## Sr2MnReO6 double perovskite, at 300 K
ML-r2SCAN+U results
median lifetime (heat carriers): 4.9 ps